According to ML-r2SCAN, quasi-harmonic to first order, Be<sub>2</sub>O<sub>4</sub>Ti (Pc, #7) has an average linear CTE at 300 K (r2SCAN) of 5 ppm/°C.